## Zr(CN2)2 in Pbcn
ML-r2SCAN results
clamped-ion dielectric permittivity ε(∞): 4.34

## Zn<sub>2</sub>As<sub>2</sub>O<sub>7</sub> in C2/m, monoclinic
ML-r2SCAN results
clamped-ion dielectric permittivity ε(∞): 3.55

## BaCa<sub>3</sub>W<sub>2</sub>N<sub>4</sub>O<sub>6</sub> in P2<sub>1</sub>, monoclinic
ML-HSE06 results
clamped-ion dielectric permittivity ε(∞): 3.94

## Ba<sub>3</sub>SiPb<sub>15</sub>S<sub>5</sub>O<sub>24</sub> in P-43m, cubic
ML-r2SCAN results
clamped-ion dielectric permittivity ε(∞): 4.92

## BaTaReO<sub>7</sub> in R-3, rhombohedral
ML-r2SCAN results
clamped-ion dielectric permittivity ε(∞): 3.72

## LiAl<sub>5</sub>SnSe<sub>3</sub>S<sub>5</sub> in I-4m2, tetragonal
ML-r2SCAN results
electronic part of the relative permittivity at the r²SCAN level: 5.22

## TiReO4 (titanium rhenium oxide) in P2/c, monoclinic
ML-HSE06 results
clamped-ion dielectric permittivity ε(∞): 8.1

## Sr<sub>3</sub>Y<sub>4</sub>S<sub>9</sub> in R3, rhombohedral
ML-HSE06 results
clamped-ion dielectric permittivity ε(∞): 5.06

## Ca4(O2)F6 in Cmmm
ML-HSE06 results
clamped-ion dielectric permittivity ε(∞): 2.25

## HgN<sub>2</sub> in Pa-3, cubic
ML-HSE06 results
clamped-ion dielectric permittivity ε(∞): 6.40

## Ca<sub>2</sub>YSbO<sub>6</sub> in P2<sub>1</sub>/c, monoclinic
ML-r2SCAN results
electronic part of the relative permittivity at the r²SCAN level: 3.72

## C<sub>5</sub>H<sub>9</sub>NO<sub>5</sub>Rh in P-1, triclinic
ML-HSE06, on the structure from r2SCAN+U results
HSE06 electronic dielectric constant: 2.81